Machine-learning estimates, not calculations

Calculations on a pair made of a magnesium dopant on a silicon site and interstitial vanadium in 4H-silicon carbide with ML-HSE yield a complex binding energy (> 0 is attractive) for Mg_Si[2-] + vanadium_i[2+] ⇌ (Mg_Si-vanadium_i)[0] of 2.84 eV. With surrogate r2SCAN, we obtain for Hf_Ga bound to a nearest-neighbour Ga vacancy, q = -1 in GaSb (zinc-blende) a diffusion barrier of 1.8 eV. Calculations on the Y_Ti-Mn_i complex in rutile TiO2 (P42/mnm) with estimated HSE06 yield an association energy for Y_Ti(-1) + Mn_i(0) → Y_Ti–Mn_i(-1) of 0.14 eV. With estimated HSE06, we obtain for the Be_Al substitutional defect with the Y_Al substitutional defect as its nearest neighbour in α-Al2O3 a binding energy associated with Be_Al(+1) + Y_Al(0) → Be_Al–Y_Al(+1) of 0.7 eV. Calculations on Al substituting for Zr directly beside In occupying one Zr site in zircon, ZrSiO4 with ML-HSE06 yield a complex binding energy for total charge +1 of 0.77 eV. Calculations on the first-neighbour pair formed by P occupying one S site and a single Sb atom replacing W in 2H-WS2 with ML-predicted HSE06 yield a fixed-charge binding energy for P_S(0) + Sb_W(-1) → P_S–Sb_W(-1) of 0.08 eV. With ML-predicted HSE06, we obtain for Sc replacing a Ga atom next to interstitial N in wurtzite GaN a binding energy for Sc_Ga(0) + N_i(-1) → Sc_Ga–N_i(-1) of 0.68 eV. With surrogate HSE06, we obtain for the nearest-neighbour configuration of the La_Ga substitutional defect and one Br atom in place of a host O atom in InGaZnO4 (P2/m) (an ordered alloy) a neutral-state association energy of 0.26 eV. Calculations on the Sr_Si-H_i complex in α-quartz SiO2 with ML-estimated HSE06 yield a binding energy for Sr_Si(-2) + H_i(-1) → Sr_Si–H_i(-3) of -0.98 eV. With surrogate HSE06, we obtain for a complex of Ba on the Ga sublattice and a single Ga vacancy at nearest-neighbour separation in zinc-blende GaAs a complex binding energy for total charge -1 of 1.44 eV. Calculations on the Na_Mo-F_i complex in bulk 2H-MoS2 with ML-predicted HSE06 yield a binding energy with pair and constituents neutral of 1.07 eV. With ML-estimated HSE06, we obtain for Ga interstitial, q = +3 in GeO2 (P42/mnm) (rutile) a migration energy of 0.27 eV. With surrogate HSE06, we obtain for an empty Hf lattice site adjacent to one Ni atom in an interstitial position in monoclinic HfO2 (P21/c) (remark: shallow levels aren't counted) a transition level below conduction band (-1/-2) of 3.72 eV. With surrogate HSE06, we obtain for substitutional silicon on the gallium sublattice next to tantalum in place of one gallium atom in beta-Ga2O3 (C2/m) a binding energy of the +1 complex of 0.02 eV. With ML-estimated r2SCAN, we obtain for interstitially diffusing Fe, q = +2 in ZrO2 (P21/c) (monoclinic) an activation energy for migration of 3.29 eV. Calculations on Lu on Sn's site next to Zn on Sn's site in alpha-SnO (P4/nmm) with ML-HSE06 (remark: shallow levels aren't counted) yield a thermodynamic 0/-1 level above the valence band of 0.1 eV. Calculations on an extra Be atom between lattice sites and the Cu_i defect side by side in C (Fd-3m) with ML-HSE06 yield a binding energy of the pair in charge state -1 of 1.4 eV. With surrogate HSE06, we obtain for one Na atom in an interstitial position next to substitutional Zr on the Si site in β-Si3N4 a binding energy (positive if they attract) (Zr_Si(0) + Na_i(+1) → Zr_Si–Na_i(+1)) of 0.25 eV. Calculations on Y at a Sc site beside As substituting for Sc in bixbyite Sc2O3 with ML-HSE06 yield an equilibrium binding energy at the conduction band's bottom of 0.34 eV. Calculations on the first-neighbour pair formed by interstitial Be and F on the As sublattice in In0.5Ga0.5As, with In and Ga in alternate (001) planes (the real alloy is mostly random) with ML-predicted HSE06 yield a binding energy of the +2 complex of 0.83 eV. Calculations on a single Na atom replacing Mg immediately neighbouring the Cl_O substitutional defect in rock-salt MgO with surrogate HSE06 yield a pair binding energy (Cl_O(+1) + Na_Mg(-1) → Cl_O–Na_Mg(0)) of 0.65 eV. With estimated HSE06, we obtain for O substituting for Ge next to a K interstitial in germanium (remark: shallow levels aren't counted) a transition level above valence band (+1/0) of 0.39 eV. With ML-predicted HSE06, we obtain for the +1 state of Sb on interstitial sites in LaAlO3 (rhombohedral) a migration barrier of 1.18 eV. With ML-HSE06, we obtain for a nearest-neighbor pair of Zn replacing an Al atom and Zn on the Al site in 2H-AlN (remark: shallow levels aren't counted) a depth of the -1/-2 level below the CBM of 3.84 eV.